Machine-learning estimates for materials that may not exist

According to ML-r2SCAN+rVV10, BPO$_2$ in R-3m has an elastic stiffness C44 of 15.8 GPa.